Q: What does ML-HSE06 hybrid DFT give for orthorhombic Nb₃NO₆ in Ccc2, #37?
A: The predicted Eg is 2.95 eV.

Task: estimate the ML-r2SCAN meta-GGA result for K in Ru at 500 K.
Answer: segregation free energy at grain boundaries (ΔF_seg) -1.75 eV